# Estimates from a network trained on simulations for possibly hypothetical materials (not simulated directly)

Q: What does ML-r2SCAN give for AgTa$_{4}$Te$_{8}$ (space group #194)?
A: The estimated bandgap energy is 0.00 eV.

Q: What does ML-r2SCAN give for Gd$_{4}$NbCr$_{3}$In$_{2}$Ni$_{6}$ (space group #25)?
A: The estimated bandgap energy is 0.00 eV.

Q: What does ML-r2SCAN give for Sb$_{12}$SiO$_{20}$ (space group #197) (at 300 K)?
A: The lattice thermal conductivity κ$_{pure}$ of isotopically pure material is 0.95 W/m·K.

Task: estimate the ML-r2SCAN result for Hg$_{7}$Sb$_{6}$Br$_{4}$ (space group #14).
Answer: electron effective mass 0.33 m0

Task: estimate the ML-r²SCAN+rVV10 with HSE06 band edges result for I41md NbAs(103) on Pnma BiF3(010) (remark: this method failed a lab check).
Answer: n-type Schottky barrier height 1.40 eV

Q: What does ML-r2SCAN give for the neutral Pd vacancy (VPd) in TbPd5Sn intermetallic (space group #123) (Pd-rich limit)?
A: The energy of formation is 1.27 eV.

Q: What does ML-r²SCAN+rVV10 give for 1L h-BN supported on As(0001)?
A: The unrelaxed separation energy per unit area is 0.24 J/m^2.

Task: estimate the ML-r²SCAN with hybrid band edges result for the Si/Y$_{0.8}$B$_{0.2}$O$_{1.5}$ interface (remark: a learned potential made the glass; this method failed a lab check).
Answer: ΔE$_{c}$ (Y$_{0.8}$B$_{0.2}$O$_{1.5}$ relative to Si) 1.96 eV

Q: What does ML-r²SCAN+U+rVV10 give for Co(Cl$_{2}$H$_{5}$)$_{2}$(AlO$_{4}$)$_{2}$ (space group #2) (remark: without LO-TO splitting)?
A: The highest phonon wavenumber at q = 0 (without LO–TO splitting) is 3775 1/cm.

Q: What does ML-r2SCAN give for the crystalline Mo$_{3}$VC$_{4}$/HfO$_{2}$ interface, with 7 interfacial O atoms per nm² (remark: a learned potential made the glass; this method failed a lab check)?
A: The effective work function (EWF) is 4.57 eV.

Task: estimate the ML-HSE06 with spin–orbit coupling result for the Cd$_{0.25}$Mg$_{0.75}$S$_{0.375}$Se$_{0.3125}$Te$_{0.3125}$/In$_{0.0625}$Al$_{0.1875}$Ga$_{0.75}$Sb heterojunction grown on In$_{0.25}$Ga$_{0.75}$Sb(001) (remark: this method failed a lab check).
Answer: conduction band lineup (In$_{0.0625}$Al$_{0.1875}$Ga$_{0.75}$Sb measured from Cd$_{0.25}$Mg$_{0.75}$S$_{0.375}$Se$_{0.3125}$Te$_{0.3125}$) -0.06 eV

Task: estimate the ML-r2SCAN result for SrCaTe$_{4}$O$_{12}$ (space group #176).
Answer: average linear thermal expansion coefficient at room temperature 12.0 10⁻⁶/K

Task: estimate the ML-r²SCAN+rVV10 with HSE06 band edges result for P63/mmc AuSn(10-11) on Fm-3m K2S(111) (remark: this method failed a lab check).
Answer: n-type Schottky barrier height 1.34 eV

Q: What does ML-r2SCAN give for a dilute Pd solute in Hf (space group P63/mmc)?
A: The heat of solution ΔH$_{sol}$ from the pure element is -0.31 eV.

Task: estimate the ML-r²SCAN and HSE06 result for tondiite Cu$_{3}$Mg(OH)$_{6}$Cl$_{2}$.
Answer: low-frequency dielectric constant 6.6

Q: What does ML-PBEsol give for NiNb$_{4}$Mo$_{3}$ (space group #123)?
A: The ρ(300 K) is 22.2 μΩ-cm.

Task: estimate the ML-r²SCAN+U and HSE06 result for MnInF$_{5}$ (space group #164).
Answer: ε$_{∞}$ 2.16

Q: What does an ML model of a learned potential give for melt-quenched amorphous Ge$_{41}$Si$_{15}$Te$_{23}$S$_{21}$?
A: The mass density (ρ) is 4.04 g/cm³.

Task: estimate the ML-r²SCAN with hybrid band edges result for the 1L WSe$_{2}$/Si$_{0.8}$La$_{0.2}$O$_{1.16}$N$_{0.5}$ interface (remark: a learned potential made the glass; this method failed a lab check).
Answer: ΔE$_{c}$ (Si$_{0.8}$La$_{0.2}$O$_{1.16}$N$_{0.5}$ relative to WSe$_{2}$) 1.94 eV

Q: What does ML-HSE06+D3 give for BaCoSiO4 (space group P63)?
A: The estimated bandgap energy is 4.46 eV.

Task: estimate the ML-r²SCAN+rVV10 with HSE06 band edges result for the rhombohedral ZnPdF$_{6}$(01$\bar{1}$2)/Sr$_{3}$GeO$_{5}$(110) [P4/ncc] interface.
Answer: valence band lineup (ZnPdF$_{6}$ measured from Sr$_{3}$GeO$_{5}$) -2.69 eV

Task: estimate the ML-r2SCAN result for Zn$_{16}$Al$_{16}$O$_{15}$N$_{16}$S (space group #8) (remark: without LO-TO splitting).
Answer: highest phonon wavenumber at q = 0 (without LO–TO splitting) 833 1/cm

Task: estimate the ML-r²SCAN with HSE06 band edges result for a $\mathrm{Ta_{W}}$ center in Cu$_{2}$WO$_{4}$ (space group #2) (in the growth that favours it most) (remark: further charges may be stable).
Answer: formation energy with the Fermi level at midgap -0.05 eV

Q: What does ML-r²SCAN+rVV10 give for rhombohedral InSe(0001) with a tetragonal TaAs(001) overlayer (remark: this method failed a lab check)?
A: The interface separation energy is 2.03 J/m^2.